# Properties predicted by machine learning for materials that may not exist (not simulated directly)

| formula | space group | theory | remark | result |
|---|---|---|---|---|
| hexagonal BaAg₅(0001)/orthorhombic ScAlO₃(100) | - | ML-r2SCAN+rVV10 with HSE06 band edges | this method failed a lab check | electron Schottky barrier 2.2 eV |
| Ga3O3(AsO4) | R3m | ML-r2SCAN | - | electron band mass 0.3 m_0 |
| hexagonal BeO(0001)A/palmierite-type Ba₃P₂O₈(0001) heterointerface | - | ML-r2SCAN+rVV10 with HSE06 band edges | - | valence-band offset (BeO minus Ba₃P₂O₈) 0.1 eV |
| CoAl(110)/InTaO₄(1̄11) (wolframite structure) | - | ML-r2SCAN+rVV10 with HSE06 band edges | - | electron Schottky barrier 1.8 eV |